Surrogate-model predictions

the interface between Ba(110) and W2B(101) was studied in ML-r²SCAN+rVV10 (remark: this method has passed no lab check, and failed one on pairs that react), where its W_sep equals 2.21 J/m^2.